Estimates, from a fitted model

# ML-estimated enthalpy of formation [eV/atom]; ML-estimated melting temperature T_m [K]; ML-estimated volume per atom [Å³]; ML-estimated shear modulus [GPa]; ML-estimated total thermal conductivity [W/(cm K)]
FeSn0.4Si0.6 -0.21 1400 13.8 77 0.10
Ga2GeO5 -2.2 1700 11.8 66 0.063
hexagonal Ce5Sb3 (P63/mcm) -1.1 2000 31 29 0.016
ZnIr -0.23 1700 13.8 90 0.9
Gd0.7Sm0.3CoO2.982 -2.6 2000 10.7 90 0.037
TeSO4 -1.2 720 14.5 20 0.022
Li0.4Na0.6NiO2 -1.5 1400 9.7 57 0.057
Ni2AgIn -0.08 1300 14.5 46 0.66
PbI4 -0.32 520 44 5.6 0.0045
Tb2Se3 -2.1 1900 25 34 0.014
hexagonal HgTe2 (P63/mmc) -0.11 760 31 15 0.008
Ga4C3 0.16 1400 12.7 90 0.10
C3As0.02N0.98 0.23 1000 12.4 22 0.23
Sm0.92Y0.08CoO2.982 -2.6 2100 10.6 100 0.037
Sc16.42Ge3.8Si0.2 -0.56 1800 22 41 0.026
Yb2Si2Te7 -0.76 1100 31 14 0.0080